Values estimated by a neural network for materials that may not exist

[ML-r2SCAN+rVV10] Cs2P3(111) (Fmmm)/BaO(100) (Fm-3m) junction (remark: this method failed a lab check): work of separation = 0.2 J/m²
[ML-r2SCAN+rVV10] P6/mmm NbAu2(10-10) on Fm-3m BaO(100) (remark: this method failed a lab check): work of separation = 1.9 J/m²
[ML-r2SCAN+rVV10] In(001) (I4/mmm)/ScAuSn(110) (F-43m) junction (remark: this method failed a lab check): work of separation = 1.6 J/m²
[ML-r2SCAN+rVV10] F-43m ZnTe(110) on Pnma NaMgF3(101) (remark: this method failed a lab check): work of separation = 0.3 J/m²
[ML-r2SCAN+rVV10] Fm-3m NaCl(100) on Pn-3m SiC2N4(110) (remark: this method failed a lab check): work of separation = 0.2 J/m²
[ML-r2SCAN+rVV10] ThO2(110) (Fm-3m)/Ta3N5(023) (Cmcm) junction (remark: this method failed a lab check): work of separation = 2.0 J/m²
[ML-r2SCAN+rVV10] Fm-3m Th(111) on Fm-3m VH2(110), fit 3 (remark: this method failed a lab check): work of separation = 2.7 J/m²
[ML-r2SCAN+rVV10] Pd7Se4(100) (P21212)/NiSb(10-10) (P63/mmc) junction (remark: this method failed a lab check): work of separation = 1.8 J/m²
[ML-r2SCAN+rVV10] V6Si5(110) (Ibam)/BaAgP(10-12) (P63/mmc) junction (remark: this method failed a lab check): work of separation = 1.9 J/m²
[ML-r2SCAN+rVV10] PbF4(001) (I4/mmm)/MoSe2(0001) (P63/mmc) junction, lattice match 2 (remark: this method failed a lab check): work of separation = 0.4 J/m²
[ML-r2SCAN+rVV10] VB2(10-12) (P6/mmm)/TmTl(111) (Pm-3m) junction (remark: this method failed a lab check): work of separation = 3.4 J/m²
[ML-r2SCAN+rVV10] MgB2(0001) (P6/mmm)/CuInS2(101) (I-42d) junction (remark: this method failed a lab check): work of separation = 1.9 J/m²
[ML-r2SCAN+rVV10] MoP2(111) (Cmc21)/LaOBr(001) (P4/nmm) junction (remark: this method failed a lab check): work of separation = 0.3 J/m²
[ML-r2SCAN+rVV10] PbCl2(100) (Pnma)/BaMg2P2(0001) (P-3m1) junction (remark: this method failed a lab check): work of separation = 0.6 J/m²
[ML-r2SCAN+rVV10] KF(100) (Fm-3m)/Ba3P4(010) (Fdd2) junction (remark: this method failed a lab check): work of separation = 0.3 J/m²
[ML-r2SCAN+rVV10] Ar(111) (Fm-3m)/RuP2(101) (Pnnm) junction (remark: this method failed a lab check): work of separation = 0.2 J/m²
[ML-r2SCAN+rVV10] Li3P(10-10) (P63/mmc)/WSe2(0001) (P63/mmc) junction (remark: this method failed a lab check): work of separation = 0.3 J/m²
[ML-r2SCAN+rVV10] HfS3(001) (P21/m)/GaP(111)B (F-43m) junction (remark: this method failed a lab check): work of separation = 0.4 J/m²
[ML-r2SCAN+rVV10] HfO2(011) (Pbca)/GaAs(111)B (F-43m) junction (remark: this method failed a lab check): work of separation = 1.3 J/m²
[ML-r2SCAN+rVV10] ZnSnP2(110) (I-42d)/PtP2(100) (Pa-3) junction, lattice match 2 (remark: this method failed a lab check): work of separation = 1.7 J/m²
[ML-r2SCAN+rVV10] K(110) (Im-3m)/Nb3Al2C(100) (P4132) junction (remark: this method failed a lab check): work of separation = 1.0 J/m²
[ML-r2SCAN+rVV10] Pm-3m PrMg(110) on Pm-3m Ti3AlN(100) (remark: this method failed a lab check): work of separation = 2.2 J/m²
[ML-r2SCAN+rVV10] NbSe2(0001) (P63/mmc)/CoPt(001) (P4/mmm) junction (remark: this method failed a lab check): work of separation = 2.1 J/m²
[ML-r2SCAN+rVV10] Ag2F(01-11) (P-3m1)/InS(010) (Pnnm) junction (remark: this method failed a lab check): work of separation = 1.2 J/m²
[ML-r2SCAN+rVV10] P4/mbm Ta3B2(110) on Ia-3 Pr2O3(110) (remark: this method failed a lab check): work of separation = 2.1 J/m²
[ML-r2SCAN+rVV10] YPt2(100) (Fd-3m)/GaAs(110) (F-43m) junction (remark: this method failed a lab check): work of separation = 1.9 J/m²
[ML-r2SCAN+rVV10] LaPd3(110) (Pm-3m)/CaO(100) (Fm-3m) junction (remark: this method failed a lab check): work of separation = 1.2 J/m²
[ML-r2SCAN+rVV10] Pnma Ni2Si(101) on Pna21 CdP2(100) (remark: this method failed a lab check): work of separation = 1.7 J/m²
[ML-r2SCAN+rVV10] InP(110) (F-43m)/AlInAs2(112) (P-4m2) [zincblende (110)] junction (remark: this method failed a lab check): work of separation = 1.8 J/m²
[ML-r2SCAN+rVV10] Li2O(111) (Fm-3m)/BaCu4S3(011) (Cmcm) junction (remark: this method failed a lab check): work of separation = 0.6 J/m²
[ML-r2SCAN+rVV10] P63/mmc Sr(0001) on C2/c BiVO4(010) (remark: this method failed a lab check): work of separation = 2.3 J/m²
[ML-r2SCAN+rVV10] NbN(10-10) (P-6m2)/BaTiF6(10-10) (R-3m) junction (remark: this method failed a lab check): work of separation = 0.3 J/m²